# ML estimates for real and hypothetical materials

[ML-r²SCAN+rVV10 with HSE06 band edges] P63/mmc V2AlC(0001) on 4H SiC(11-20) (remark: this method failed a lab check): ΦBn = 1.30 eV
[ML-DFT (r2SCAN)] 55SiO2·45CaO glass (remark: a learned potential made the glass): zero-frequency dielectric constant = 8.2
[ML-DFT (r2SCAN)] Sc2N in No. 227, neutral missing Sc atom, Sc-rich conditions: defect formation enthalpy ΔHf = 3.02 eV
[ML-r²SCAN+rVV10] amorphous Zn62Ge23W15 oxide (remark: a learned potential made the glass): gravimetric density = 5.58 g/cm³